Approximate values: calculated results with some random noise added.

At the approximate r2SCAN meta-GGA level, the E_mig along [0 1 0] for K migration by the interstitial mechanism in YF3 (Pnma, orthorhombic, charge +1) is 0.38 eV.
The approximate HSE06 hybrid DFT prediction for the 2D migration barrier in the (0 0 1) plane of Sb(i) diffusion in tetragonal SnO (P4/nmm, q = -1) is 0.7 eV.
Approximate HSE06 hybrid DFT | Ru(i) diffusion in AlN (q = +2) | 2D migration barrier in the (0 0 1) plane | 3.40 eV
Evaluating the E_mig along [0 0 1] for Sb(i) diffusion in α-quartz GeO2 (P3_121, q = +3) with approximate HSE06 hybrid DFT gives 1.3 eV.
Estimated E_mig for 3D diffusion for diffusion of the Ni(W)-V(W) complex in W (approximate r2SCAN meta-GGA): about 1.83 eV.
In the approximate HSE06 hybrid DFT description of Cu migration by the interstitial mechanism in GaP (F-43m, zinc-blende, charge +1), the E_mig for 3D diffusion is about 0.64 eV.
When Pt(i) diffusion in fluorite-type CaF2 (Fm-3m, q = +2) is treated with approximate HSE06 hybrid DFT, the E_mig for 3D diffusion is about 2.0 eV.
With exchange and correlation described by approximate r2SCAN meta-GGA, the E_mig along [0 1 0] for diffusion of the F(O)-V(O) complex in θ-Al2O3 (C2/m, q = +3) (remark: The guest and the vacancy have formal charges of one sign, so they may repel, and be kept together only by the definition) is about 2.3 eV.
Property: 2D migration barrier in the (0 0 1) plane; system: F migration by the vacancy mechanism in TaN (P-6m2, WC-type, on N's site, paired with a vacancy of N); approximate r2SCAN meta-GGA value: about 3.85 eV.
Property: 2D migration barrier in the (0 0 1) plane; system: diffusion of the Al(Ga)-V(Ga) complex in GaN (q = -3); approximate HSE06 hybrid DFT value: about 2.0 eV.
